Learned estimates of DFT results for possibly hypothetical materials (not simulated directly):

According to ML-r²SCAN+rVV10, Fe(110) on CeO2(111) (fluorite structure) (remark: this method failed a lab check) has an ideal work of separation of 2.2 J/m2.
At the ML-r²SCAN+rVV10 level, Tl(0001) in contact with NaTaO3(010) (remark: this method failed a lab check) shows an ideal work of separation of 0.4 J/m2.
According to ML-r²SCAN+rVV10, Re(0001) in contact with SnO2(101) (remark: this method failed a lab check) has an ideal work of separation of 2.7 J/m2.
According to ML-r²SCAN+rVV10, Ni(111) in contact with MgAl2O4(001) (remark: this method failed a lab check) has an ideal work of separation of 1.0 J/m2.
According to ML-r²SCAN+rVV10, Ni(001) in contact with KCl(001) (remark: this method failed a lab check) has an ideal work of separation of 0.5 J/m2.
According to ML-r²SCAN+rVV10, Os(0001) on C-ended Ti3AlC(001) (antiperovskite structure) (remark: this method failed a lab check) has an ideal work of separation of 4.7 J/m2.
According to ML-r²SCAN+rVV10, Mo(110) in contact with Al-terminated Nb2AlC(0001) (remark: this method failed a lab check) has an ideal work of separation of 4.5 J/m2.
At the ML-r²SCAN+rVV10 level, Cd(0001) in contact with BeO(11−20) (remark: this method failed a lab check) shows an ideal work of separation of 0.4 J/m2.
At the ML-r²SCAN+rVV10 level, Rh(001) in contact with GaPO4(01−12) (remark: this method failed a lab check) shows an ideal work of separation of 1.2 J/m2.
According to ML-r²SCAN+rVV10, Cu(001) on SiO2(100) (rutile structure) (remark: this method failed a lab check) has an ideal work of separation of 0.4 J/m2.
At the ML-r²SCAN+rVV10 level, NiAl(110) on Nb2O5(110) (B-type pentoxide structure) (remark: this method failed a lab check) shows an ideal work of separation of 1.0 J/m2.
At the ML-r²SCAN+rVV10 level, Ca(111) on CoSi2(111) (fluorite structure) (remark: this method failed a lab check) shows an ideal work of separation of 2.8 J/m2.
At the ML-r²SCAN+rVV10 level, Sb(0001) on Mo-ended Mo3Si(001) (A15 structure) (remark: this method failed a lab check) shows an ideal work of separation of 1.9 J/m2.
According to ML-r²SCAN+rVV10, Bi(0001) in contact with Ti-terminated Ti5Si3(10−11) (remark: this method failed a lab check) has an ideal work of separation of 1.8 J/m2.
At the ML-r²SCAN+rVV10 level, CuPd(110) in contact with C49-type TiSi2(001) (remark: this method failed a lab check) shows an ideal work of separation of 3.8 J/m2.
According to ML-r²SCAN+rVV10, Re(0001) on HfO2(101) (tetragonal zirconia structure) (remark: this method failed a lab check) has an ideal work of separation of 1.5 J/m2.
According to ML-r²SCAN+rVV10, Ni(001) in contact with AlF3(11−20) (remark: this method failed a lab check) has an ideal work of separation of 0.4 J/m2.
At the ML-r²SCAN+rVV10 level, Pt3Sn(111) on NiSi(011) (MnP structure) (remark: this method failed a lab check) shows an ideal work of separation of 3.2 J/m2.
At the ML-r²SCAN+rVV10 level, Ta(110) on TeO2(101) (paratellurite structure) (remark: this method failed a lab check) shows an ideal work of separation of 4.8 J/m2.
According to ML-r²SCAN+rVV10, NiAl(110) in contact with C-terminated MoC(0001) (remark: this method failed a lab check) has an ideal work of separation of 5.2 J/m2.
At the ML-r²SCAN+rVV10 level, Tl(0001) in contact with NbB(111) (remark: this method failed a lab check) shows an ideal work of separation of 1.7 J/m2.
According to ML-r²SCAN+rVV10, Ca(001) in contact with TaN-terminated Ta2N(10−11) (remark: this method failed a lab check) has an ideal work of separation of 1.8 J/m2.
According to ML-r²SCAN+rVV10, TiAl(101) in contact with C-terminated WC(0001) (remark: this method failed a lab check) has an ideal work of separation of 6.3 J/m2.
According to ML-r²SCAN+rVV10, Sc(0001) in contact with ThO2(110) (remark: this method failed a lab check) has an ideal work of separation of 1.7 J/m2.